Machine-learning estimates, not calculations

We ran estimated r2SCAN on Mn in interstitial configuration, q = +2 in Si2N2O (orthorhombic) and found that its long-range migration barrier is 0.39 eV. When Te_O–V_O pair carrying total charge 0 in monoclinic ZrO2 is calculated with surrogate r2SCAN, the migration energy is 2.98 eV. When interstitial antimony diffusion in Ge [Fd-3m] (diamond-cubic, charge +1) is calculated with ML-predicted HSE06, the kinetic barrier to long-range diffusion is 0.99 eV. When interstitial Ag diffusion in GaN [P63mc] (wurtzite, charge +1) is calculated with estimated r2SCAN, the diffusion barrier is 0.79 eV. We ran ML-estimated r2SCAN on As_O bound to a nearest-neighbour O vacancy in charge state -1 in HfO2 (polar orthorhombic) and found that its migration barrier is 3.32 eV. We ran surrogate HSE06 on Si atom at an interstitial site in charge state +2 in zinc-blende CdTe and found that its migration barrier is 0.83 eV. We ran ML-HSE06 on the interstitial Mo atom carrying total charge +2 in SnO2 (rutile) and found that its migration barrier is 1.29 eV. We ran ML-estimated r2SCAN on N migration by the interstitial mechanism in AlAs [F-43m] (zinc-blende, charge -3) and found that its hopping barrier for long-range diffusion is 1.56 eV. When the +2 state of interstitial Pt in zinc-blende ZnSe is calculated with estimated r2SCAN, the migration barrier is 0.78 eV. We ran ML-predicted r2SCAN on the Zr_Ta-V_Ta pair in rock-salt TaC and found that its diffusion barrier is 5.07 eV. When F migration by the interstitial mechanism in SrTiO3 [I4/mcm] (tetragonal, charge -1) is calculated with ML-predicted HSE06, the kinetic barrier to long-range diffusion is 1.14 eV. When vanadium migration by the interstitial mechanism in SiC [P63mc] (4H, charge +2) is calculated with surrogate DFT (r2SCAN), the migration barrier is 3.13 eV.